Estimates for ideal, clean interfaces

[ML-predicted r2SCAN+rVV10] P63/mmc Ti2AlC (0001)/Pna21 ZnGeN2 (010) (remark: this method failed a lab check: work of separation): ideal work of separation = 3.95 J m⁻²